Estimated by a model fitted to DFT

According to surrogate HSE06, Sc on the Ga sublattice and substitutional Re on the Ga site side by side in wurtzite GaN (remark: shallow levels aren't counted) has a transition level below conduction band (+3/+2) of 2.57 eV.
At the ML-HSE06 level, Mo on the Si sublattice next to the K_i defect in orthorhombic Si2N2O (remark: shallow levels aren't counted) shows a depth of the 0/-1 level below the CBM of 1.6 eV.